Estimates, from a fitted model

ML-estimated work function [eV]
Gd₂Sn: 3.18
Pb₁.₇₁Ca₁.₂₉Mn₂O₇: 5.01
bismuth selenochloride: 5.16
CClNNa: 4.71
S₈Ti₆Tl: 4.29
FeMnO₂: 4.37
Nb₅Si₄: 4.36
BiCdS₃: 5.12
C₄NiS₄Sb₄Zn (I4̄): 4.97
CH₆NSnBr₂.₈₅Cl₀.₁₅: 4.68
AgPS₂ (Pnma): 5.35
MnNiO₂: 4.79
CdKO₃Sm: 3.94
AlGe: 4.40
Al₃GaP₄: 5.18
KB6 (Pm-3m): 3.13
ReAs0.05Sb0.95OF9: 6.46
Bi₂O₄Sr: 4.44
As₂CeRb₃: 2.00
molybdenum dinitride: 4.46
B₂Ho₂O₆Te₂Zr: 4.32
Cs₃P: 1.65
FeIn: 4.04
AlP₂: 5.09
BaFSTl: 3.72
CdC₂N₄H₈O₂Cl₂: 5.11
Ag₀.₅Tl₁.₅S: 4.36
La₀.₂₉Sr₀.₇₁B₆: 2.53
In₂LiNiP₅Sr₃: 3.49
Si2Pt: 4.81
Y2PdO5: 5.14
PtSSi: 5.30